Surrogate-model predictions

1. Pm-3n Mo3Ge(111) on P-3m1 Nd2O2Se(0001): ML-r2SCAN+rVV10 (remark: this method failed a lab check: work of separation) work of separation (WoS) 2.16 J m⁻²